Surrogate-model predictions

ML-estimated r2SCAN+rVV10 gives a trigonal Co2AlSi2 (11-20)/orthorhombic NbB (010) junction a separation work of 4 J/m2. ML-estimated r2SCAN+rVV10 gives a rhombohedral LaAlO3 (0001)/tetragonal MgH2 (101) junction a separation work of 1.5 J/m2. ML-estimated r2SCAN+rVV10 predicts that Fdd2 Y3Ge5(011) on I-4 Cu2ZnSnSe4(100) (remark: this method failed a lab check: work of separation) has a separation work of 1.5 J/m2. ML-estimated r2SCAN+rVV10 gives a hexagonal BaAg5 (10-10)/monoclinic SrAl4O7 (100) junction (remark: this method failed a lab check: work of separation) a separation work of 1 J/m2. ML-estimated r2SCAN+rVV10 gives a rhombohedral ZnPtF6 (01-12)/rhombohedral MgTiO3 (01-12) junction a separation work of 1.3 J/m2. ML-estimated r2SCAN+rVV10 gives a CsCl-type YbPd (111)/α2-Ti3Al (0001) junction a separation work of 3.2 J/m2. ML-estimated r2SCAN+rVV10 gives a hexagonal Tc (0001)/orthorhombic Mo2C (010) junction a separation work of 5.2 J/m2. ML-estimated r2SCAN+rVV10 gives a cubic ScPt3 (100)/cubic MgPd (110) junction a separation work of 3.2 J/m2. ML-estimated r2SCAN+rVV10 predicts that Fm-3m Rh2P(111) on Im-3m W(111) has a separation work of 4.6 J/m2. ML-estimated r2SCAN+rVV10 predicts that a trigonal HfTe2 (0001)/hexagonal Ti (10-11) junction has a separation work of 1.7 J/m2. ML-estimated r2SCAN+rVV10 gives P63mc ZnS(0001)A [4H polytype] on P63/m Sr3GaN3(0001) a separation work of 0.8 J/m2. ML-estimated r2SCAN+rVV10 gives a hexagonal LiO (10-10)/orthorhombic Ca2Si (001) junction a separation work of 1 J/m2. ML-estimated r2SCAN+rVV10 gives an orthorhombic SrCO3 (001)/tetragonal BaTiO3 (110) junction a separation work of 0.8 J/m2. ML-estimated r2SCAN+rVV10 predicts that a 1T-PtTe2 (0001)/orthorhombic Zr2Se (010) junction has a separation work of 1.7 J/m2. ML-estimated r2SCAN+rVV10 gives a fcc Ni (110)/cubic LuPd (100) junction a separation work of 4.2 J/m2. ML-estimated r2SCAN+rVV10 predicts that a hexagonal Ru (10-10)/hexagonal Cr2AlC (10-10) junction has a separation work of 3.8 J/m2.